These calculated values have been blurred a little, so none is exact

We ran approximate HSE06 on a nearest-neighbor pair of substitutional Be on the C sublattice and Be on the C site in C (Fd-3m) and found that its -1/-2 level relative to the VBM is 1.42 eV.
We ran approximate HSE06 on interstitial C next to interstitial F in 4H-SiC (P63mc) and found that its ε(-2/-3) above the valence band maximum is 2.72 eV.
When Ga on Mg's site next to Li on Mg's site in MgO (Fm-3m) is calculated with approximate HSE06, the 0/-2 charge-state transition energy above the VBM is 6.35 eV.
When a complex of substitutional boron on the silicon sublattice and substitutional platinum on the silicon sublattice in diamond cubic Si is calculated with approximate HSE06, the 0/-1 charge-state transition energy above the VBM is 0.7 eV.